# Output of a DFT surrogate for known or invented materials (not simulated directly)

crystal & symmetry & theory & reflectance at 650 nm [%] \\
\hline
Y$_2$Pt$_3$AuGa$_4$ & P-4m2 & ML-DFT-r2SCAN & 64.7 \\
YMnRuP$_2$ & I-4m2 & ML-DFT-r2SCAN & 49.6 \\
SrZnAs$_2$ & Cmcm & ML-DFT-r2SCAN & 37.4 \\
MgZr$_5$N$_6$ & C2/m & ML-DFT-r2SCAN & 84.4 \\
Y$_9$Ni$_6$Te$_{10}$Se$_3$S$_2$ & P1 & ML-DFT-r2SCAN & 34.0 \\
Hf$_6$Al$_5$Cr$_9$In$_2$N$_3$ & Cmmm & ML-DFT-r2SCAN & 52.2 \\
TiNi$_2$Cu & I4/mmm & ML-DFT-r2SCAN & 58.7 \\
Mg2CuIn8 & P4/mmm & ML-DFT-r2SCAN & 87.7 \\
Sr2Ni4Sn3Ge & P-4m2 & ML-DFT-r2SCAN & 61.4 \\
LaGe$_2$Si$_2$ & P4/nmm & ML-DFT-r2SCAN & 65.2 \\
MnZnIr$_4$Ga$_2$ & P4/mmm & ML-DFT-r2SCAN & 48.8 \\
NaNiNpS$_3$ & Cmcm & ML-DFT-r2SCAN & 28.8 \\